{"formula": "Ba10Zn2Co2Ni9O35", "sg": "P-1", "xc": "ML-r2SCAN+U, with HSE06's ε∞", "static relative permittivity": 15.6}
{"formula": "CsICl2", "sg": "R-3m", "xc": "ML-r2SCAN and r2SCAN+rVV10", "static relative permittivity": 7.1}
{"formula": "Rb4Pb9", "sg": "P21/m", "xc": "ML-HSEsol", "static relative permittivity": 19.1}
{"formula": "Cd2NiTeO6", "sg": "P21/c", "xc": "ML-r2SCAN+U and HSE06", "static relative permittivity": 14.8}
{"formula": "ZnCd5Sb12P12S6", "sg": "P-1", "xc": "ML-r2SCANh", "static relative permittivity": 18.3}
{"formula": "Au4Al2O9", "sg": "P-3c1", "xc": "ML-HSE06", "static relative permittivity": 10.8}
{"formula": "Ag2Zn4W4SiO16F6", "sg": "C2/m", "xc": "ML-r2SCANh", "static relative permittivity": 13.2}
{"formula": "HgH4TeO6", "sg": "Pna21", "xc": "ML-r2SCAN and r2SCAN+rVV10", "static relative permittivity": 8.4}
{"formula": "Be4B6O12S", "sg": "R3c", "xc": "ML-HSE06", "static relative permittivity": 6.49}
{"formula": "sodium vanadium trioxide (NaVO3)", "sg": "Pbcn", "xc": "ML-HSE06", "static relative permittivity": 7.6}
{"formula": "In6WO12", "sg": "R-3", "xc": "ML-r2SCAN", "static relative permittivity": 36.3}
{"formula": "AlV6P3Rh2O27", "sg": "C2/c", "xc": "ML-r2SCAN", "static relative permittivity": 10.2}
{"formula": "CaMg2As2", "sg": "P-3m1", "xc": "ML-r2SCAN and r2SCAN+rVV10", "static relative permittivity": 13.7}
{"formula": "CaPbZr2O6", "sg": "Pmc21", "xc": "ML-r2SCAN+U and HSE06", "static relative permittivity": 54.7}
{"formula": "ZnGaAlTeSe3", "sg": "P1", "xc": "ML-r2SCAN and r2SCAN+rVV10", "static relative permittivity": 9.5}
{"formula": "Ca4Ga6O12Te", "sg": "P63/mmc", "xc": "ML-r2SCAN", "static relative permittivity": 11.0}
{"formula": "MgAuO2", "sg": "I213", "xc": "ML-HSEsol", "static relative permittivity": 11.7}
{"formula": "Gd3InS6", "sg": "R-3", "xc": "ML-r2SCAN, with HSE06's ε∞", "static relative permittivity": 13.7}
{"formula": "CuLaSbO6", "sg": "P-4", "xc": "ML-r2SCAN", "static relative permittivity": 18.4}
{"formula": "As3F8", "sg": "P21/c", "xc": "ML-r2SCAN+rVV10 and HSE06", "static relative permittivity": 8.4}
{"formula": "MnY2TeSe3", "sg": "P1", "xc": "ML-r2SCAN+rVV10 and PBEsol+U", "static relative permittivity": 15.2}
{"formula": "Ba6Y2Fe4O15", "sg": "P2/c", "xc": "ML-r2SCAN+U and HSE06", "static relative permittivity": 19.1}
{"formula": "LaCrSi4TeO13", "sg": "I4mm", "xc": "ML-r2SCAN+U and HSE06", "static relative permittivity": 7.8}
{"formula": "SnVO4", "sg": "I41md", "xc": "ML-r2SCAN+U and HSE06", "static relative permittivity": 114}